Nb₆Ni₅Zn in Cmmm by ML-r²SCAN -> plasma frequency 4.67 eV
Sc4ZnInAu2 in C2/m by ML-r²SCAN -> plasma frequency 3.39 eV
Mo₂Nb₄Ge₃C₃ in C2/c by ML-r²SCAN -> plasma frequency 4.06 eV
CeFe₂Sn₂ in I4/mmm by ML-r²SCAN -> plasma frequency 2.52 eV
La₂SiGa₂ in P4/mbm by ML-r²SCAN -> plasma frequency 2.88 eV
MoRhSi₂ in P2₁ by ML-r²SCAN -> plasma frequency 2.38 eV
SrCa₂VIrO₄ in P4mm by ML-r²SCAN+rVV10 -> plasma frequency 3.01 eV
Hf₄Be₉Al₂₇Ag₈ in P4/mmm by ML-r²SCAN -> plasma frequency 3.77 eV
Ag₁₂In₃Bi in Pm by ML-r²SCAN -> plasma frequency 5.74 eV
Sc12In3Ga in C2/m by ML-r²SCAN -> plasma frequency 1.83 eV
PdAu2Zn8 in Imm2 by ML-r²SCAN -> plasma frequency 6.60 eV
Ti₅Ta₂Nb in Fmm2 by ML-r²SCAN -> plasma frequency 4.05 eV
Ba₂NiGaSi₂ in Imm2 by ML-r²SCAN -> plasma frequency 3.02 eV
Co₃CuGa₄ in P4/mmm by ML-r²SCAN -> plasma frequency 4.40 eV
Mg₂Zn₂Pt₄Rh in P6₃/mmc by ML-r²SCAN -> plasma frequency 4.18 eV
TiTa₂Mn in F4̄3m by ML-r²SCAN -> plasma frequency 5.35 eV